1. Ta2F13 (P-1, no. 2): ML-r²SCAN+rVV10 modulus of rigidity (G) 7.2 GPa